{"compound": "SrHfSnGeO7", "space_group": "P-31m", "method": "ML-r²SCAN", "average LTC at 300 K excluding isotope scattering, from r2SCAN Boltzmann transport calculations [W/(m K)]": 6.0}
{"compound": "Rb2 Sn1 Te6 U2", "space_group": "P2_1", "method": "ML-r2SCAN+rVV10", "electron effective mass m* [m_0]": 4.8}
{"compound": "K4 O12 Pu3 Sr1", "space_group": "R-3", "method": "ML-r2SCAN+U", "remark": "without LO-TO splitting", "ω_max(Γ) [cm^-1]": 726}
{"compound": "Ag1 As1 Mo1 S1(11-20)", "space_group": "P6_3mc", "system": "from the bulk band edges", "method": "ML-HSE", "ionisation energy [eV]": 4.83}
{"compound": "β-Mo2N (001)/cubic ZnAl2O4 (100) interface, fit 2", "method": "ML-r2SCAN+rVV10 with HSE06 band edges", "remark": "this method failed a lab check", "n-type Schottky barrier height [eV]": 2.37}
{"compound": "Co2 Hf3 Sc3 Sn2", "space_group": "P2_1/m", "method": "ML-r²SCAN", "formation energy [eV atom⁻¹]": -0.43}
{"compound": "Sr4Ni2MoWO12", "space_group": "Fm-3m", "system": "Ni and W on each other's sites, charge: 0", "method": "ML-r2SCAN+U", "ΔE for site exchange of a nearby atom pair [eV]": 3.00}
{"compound": "As1 Lu1 S3(001)", "space_group": "Pnma", "system": "from the bulk band edges", "method": "ML-HSE", "ionisation energy [eV]": 6.29}
{"compound": "Li6 O6 W1", "space_group": "R-3", "system": "Pd_Li center", "method": "ML-HSE", "remark": "further charges may be stable", "transition level ε(0/+1) measured from the VBM [eV]": 3.11}
{"compound": "two-layer CaBr2 slab", "method": "ML-r2SCAN+rVV10", "remark": "this method failed a lab check", "work of separation W_sep [J m-2]": 0.173}
{"compound": "Co3Mo on a-ZrO2", "method": "ML-r²SCAN", "remark": "a learned potential made the glass", "ideal work of separation with unrelaxed surfaces [J m-2]": 2.30}
{"compound": "hexagonal CrSb (0001) covered by SiO2 (001) [I-42d]", "method": "ML-r2SCAN+rVV10", "remark": "this method failed a lab check", "W_sep [J m-2]": 2.12}
{"compound": "hexagonal ZnS (0001)A [4H polytype]/orthorhombic Sb2S3 (101) junction, fit 2", "method": "ML-r2SCAN+rVV10 with HSE06 band edges", "valence band step from the substrate to the film [eV]": -0.67}
{"compound": "ZrSe2 monolayer on a ZrSiTe electrode", "method": "ML-r2SCAN+rVV10", "work of separation without relaxation [J m-2]": 0.27}
{"compound": "Au1 Cu1 Ga2 In1 Sc1(10-11)", "space_group": "P-62m", "method": "ML-r²SCAN", "work function [eV]": 4.14}
{"compound": "hexagonal MgTe (10-10)/tetragonal HgCdTe2 (001) [zincblende (100)] junction", "method": "ML-r2SCAN+rVV10 with HSE06 band edges", "valence band step from the substrate to the film [eV]": -0.67}